Learned estimates of DFT results for materials that may not exist (not first-principles results)

orthorhombic YGeF5 [Immm] was studied in ML-r2SCAN shifted to the HSE06 gap, where its birefringence at long wavelengths equals 0.050.
NaYTe2O8 [P2/c] was studied in ML-r2SCAN shifted to the HSE06 gap, where its birefringence at long wavelengths equals 0.074.
KCoSiS4 [P42/mnm] was studied in ML-r2SCAN+rVV10 shifted to the HSE06 gap, where its birefringence at long wavelengths equals 0.31.
monoclinic ScPSe4 [C2/m] was studied in ML-r2SCAN+rVV10 shifted to the HSE06 gap, where its birefringence at long wavelengths equals 0.264.